Approximate values: calculated results with some random noise added.

According to approximate DFT-HSE06, the E_bind for C_O^{2-} + N_O^{-} ⇌ (C_O–N_O)^{3-} (positive if bound) for N incorporated on the O sublattice next to C incorporated on the O sublattice in monoclinic zirconium dioxide (remark: a level of C_O–N_O may be missing) equals -0.2 eV.
Turning to S incorporated on the O sublattice next to Li incorporated on the Zn sublattice in ZnO (zinc oxide) (remark: Li_Zn probably holds its hole too weakly here), the approximate DFT-HSE06 E_bind for Li_Zn^{-} + S_O^{0} ⇌ (Li_Zn–S_O)^{-} (positive if bound) amounts to -0.38 eV.
The approximate DFT-HSE06 E_bind for Va_S^{-} + Va_S^{-} ⇌ (Va_S–Va_S)^{2-} (positive if bound) for a vacancy of S next to a vacancy of S in 2H-WS2 (P63/mmc) (remark: v_S–v_S(-2) has its parts in two layers) is about 0.1 eV.
In approximate DFT-r2SCAN, the E_bind for N_Se^{0} + P_Se^{0} ⇌ (N_Se–P_Se)^{0} (positive if bound) associated with P incorporated on the Se sublattice next to N incorporated on the Se sublattice in 2H-tungsten diselenide is 0.32 eV.
Using approximate DFT-r2SCAN, we find that the E_bind for Al_Hf^{0} + Si_Hf^{0} ⇌ (Al_Hf–Si_Hf)^{0} (positive if bound) for Si incorporated on the Hf sublattice next to Al incorporated on the Hf sublattice in ferroelectric orthorhombic hafnia is 0.49 eV.
If you need the E_bind for N_O^{3+} + Ti_Hf^{0} ⇌ (N_O–Ti_Hf)^{3+} (positive if bound) for N on O's site next to Ti on Hf's site in HfO2 (Pca21), approximate DFT-r2SCAN gives about 1.32 eV.
Evaluating the E_bind for S_O^{6+} + Y_Hf^{-} ⇌ (S_O–Y_Hf)^{5+} (positive if bound) for Y incorporated on the Hf sublattice next to S incorporated on the O sublattice in baddeleyite-type hafnia (remark: the host may rearrange around S_O–Y_Hf(+5); S_O–Y_Hf(+5) may not be converged; the host may rearrange around S_O(+6); S_O(+6) may not be converged; a level of S_O–Y_Hf may be missing) with approximate PBE0 gives 1.4 eV.
Here the E_bind for C_O^{2-} + Y_Hf^{-} ⇌ (C_O–Y_Hf)^{3-} (positive if bound) for Y incorporated on the Hf sublattice next to C incorporated on the O sublattice in monoclinic hafnia (P21/c) is given by approximate DFT-r2SCAN as -0.88 eV.
[approximate DFT-r2SCAN] The E_bind for O_C^{0} + S_C^{0} ⇌ (O_C–S_C)^{0} (positive if bound) for O on C's site next to S on C's site in C (Fd-3m) (remark: O_C–S_C(0) has rearranged away from the named sites) is about 5.74 eV.
